Estimates, from a fitted model

# ML-estimated highest zone-centre phonon frequency [cm-1]; ML-estimated Debye temperature [kelvin]; ML-estimated thermal conductivity [W/(m K)]
I-43d Sb4Pd3O12 | 753 420 8
Eu4Mn2As5 | 229 240 1.9
Sb0.5Cr0.5Se2 | 285 200 1.6
P-6m2 LiC2F | 1552 460 10
Ga2Pb3WO9 | 884 260 1.3
Ba2CuWS6 | 452 230 0.73
Sr2BaIn2Se4S2 | 321 200 0.67
Ga4Sn2HgS9 | 408 240 1.2
CdS3V | 423 260 1.1
Cs2ZnI4 | 162 95 0.48
Li1.88Ag0.12RuO3 | 681 470 3.6
GdFeAsS | 329 290 2.9
I4/mmm In2O6Sr3 | 643 340 2.9
CsTmF4 | 459 240 1.7
CrCu(AsSe3)2 | 318 200 1.3
Sr3.84Ba0.16As2.6 | 182 230 1.1
Li0.6H2C0.4N | 3624 420 2.4
P-3c1 Sr4Ta2S9 | 426 250 1.0
CaAlGeH | 1210 390 4.3
LiP3 | 550 380 9
YCoS3 | 366 350 2.4
P63cm ErMn0.9Cu0.1O3 | 703 440 3.4
NaPrS2O8 | 1196 390 1.9
CoNb2S6 | 421 290 6.9
In2MoO6 | 849 440 6.2
Ho2Pb2O7 | 676 370 1.6
C2/m CoBi2Te4 | 168 150 1.2
Dy2Al4Si | 389 400 18
Pnma GdBiO3 | 596 300 1.3
Sr2B5HS10 | 1485 270 1.8
ZnO0.8S0.2 | 540 390 11
PdNiO2 | 646 400 46